Sr2LaWO6 (#2) | ML-r2SCAN+U | formation energy -3.1 eV per atom
antimonene monolayer on a cobalt disilicide (111) electrode | ML-r2SCAN+rVV10 | unrelaxed work of adhesion 0.8 J/m2
cubic germanium (111) covered by cubic copper(I) bromide (110) | ML-r2SCAN+rVV10 with HSE06 band edges | valence band offset (film relative to the substrate) -1.1 eV
AgSn (#194), (11-22) surface | an ML model of the study of adsorption in HSE06+D4 (starting from r2SCAN's structures) | ΔE_ads(NH3) at the HSE06-D4 level -0.6 eV
CaY2TiO6 (R3), Y on Ca's site | ML-r2SCAN with HSE06 band edges (remark: further charges may be stable) | (+/0) donor level above the valence band 4.2 eV
CuNb3O8 (P21/c), W on Nb's site, in the growth that favours it most | ML-r2SCAN with HSE06 band edges (remark: further charges may be stable) | ΔH_f (E_F = E_VBM + E_g/2) 0.5 eV
VNi12Sb3 (#123) | ML-r2SCAN | ħω_p 2.7 eV
interface of In0.5625Al0.4375P with ZnSe0.9375Te0.0625, pseudomorphic on GaAs(110) | ML-HSE06+SOC (remark: this method failed a lab check) | conduction band offset (second layer relative to the first layer) -0.1 eV
hafnium diselenide monolayer on a tantalum diselenide electrode | ML-r2SCAN+rVV10 | unrelaxed work of adhesion 0.3 J/m2
CsKSnF6 (#149) | ML-r2SCAN | estimated band gap E_g 6.4 eV
amorphous Ni45La43Ir12 oxide | ML-r2SCAN with HSE06's shift (remark: a learned potential made the glass; this method failed a lab check) | estimated Tauc-plot optical bandgap 3.7 eV
hexagonal holmium (10-11)/tetragonal copper gallium telluride (110) stack | ML-r2SCAN+rVV10 (remark: this method failed a lab check) | work of separation per unit area 2.3 J/m2
amorphous Zr59Y21Al20 | ML-r2SCAN (remark: a learned potential made the glass; the modulus is about 15% above a fully relaxed glass's) | elastic modulus (E) 69 GPa
ZnGa2SiN4 (#121), vacancy on the Si sublattice | ML-HSE06 (remark: further charges may be stable) | (+/0) donor level above the valence band 2.1 eV
Hf2Zn3In (#25), (102) surface | ML-r2SCAN | surface energy 1.6 J/m2
Mg dissolved in Ag at 500 K | ML-r2SCAN | grain boundary segregation free energy -0.1 eV
Cmcm ZrSi2(021) on Fm-3m NaH(100) | ML-r2SCAN+rVV10 with HSE06 band edges (remark: this method failed a lab check) | Schottky barrier Φ_n 2.5 eV
cubic bismuth stannate (110)/orthorhombic scandium(III) selenide (001) stack | ML-r2SCAN+rVV10 (remark: this method failed a lab check) | work of separation per unit area 0.8 J/m2
NbAu (#123), (102) surface | ML-r2SCAN | WF 4.4 eV
Mg7ZnO8 (#123) | ML-r2SCAN | ion-clamped dielectric constant 3.2
RbGdZnTe3 (#63) | ML-HSE06 | estimated band gap E_g 2.1 eV
P3H6N6Pd (P21/c) | ML-r2SCAN+rVV10 | electron effective mass m* 4 m0
a-SiO2/a-HfO2 heterostructure with a ternary oxide interlayer of 75 cation% Be and 25 cation% Pa | ML-r2SCAN (remark: a learned potential made the glass; this method failed a lab check; the HfO2 is largely crystalline) | ΔV_th 0.05 V
AlSiSe3 (#12), (31-1) surface, from the bulk band edges | ML-HSE06 | VBM depth below vacuum 6.2 eV